According to ML-RPBE, the (0001) face of TiAs2Te4 in R-3m has a DFT-RPBE CO adsorption energy of 0.02 eV. According to an ML model of the study of adsorption in HSE06+D4 (starting from r2SCAN's structures), the (11-23) face of SrCa2Al2O6 in R-3m has a HSE06-D4 adsorption energy of OH of 0.18 eV. At the ML-RPBE level, the (102) face of Rb2BiNbO6 in Amm2 shows a RPBE ΔE_ads(*O) of 2.62 eV. At the ML-RPBE level, the (0001) face of TiV4Al2C3 in R-3m shows a RPBE ΔE_ads(*H) of -1.09 eV. At the ML model of the study of adsorption in HSE06+D4 (starting from r2SCAN's structures) level, the (101) face of tetragonal dysprosium pyrogermanate shows a HSE06-D4 adsorption energy of OH of 1.04 eV. At the ML-r²SCAN level, the (112) surface of In8AgAu2 in C2/m shows a r²SCAN adsorption energy of S of -0.62 eV. At the ML-RPBE level, the (110) surface of YFeGe2 in Cmcm shows a DFT-RPBE OH adsorption energy of -1.18 eV. At the ML-r²SCAN level, the (001) face of ordered Zr0.25Hf0.75Si in Pm shows a ΔE_OH* (r2SCAN) of -1.71 eV. At the ML model of the study of adsorption in HSE06+D4 (starting from r2SCAN's structures) level, the (001) face of ZnHf2 in I4/mmm shows a HSE06+D4 adsorption energy of oxygen of -3.07 eV. At the ML-RPBE level, the (0001) face of Sr2Au6Nb in P-3m1 shows a RPBE ΔE_ads(*C) of 4.08 eV. According to ML-RPBE, the (010) surface of Nb6Mo5Co in Immm has a RPBE ΔE_ads(*S) of -2.93 eV. At the ML model of the study of adsorption in HSE06+D4 (starting from r2SCAN's structures) level, the (0001) surface of SrMg3SnSi in R-3m shows a HSE06+D4 adsorption energy of sulfur of -1.38 eV.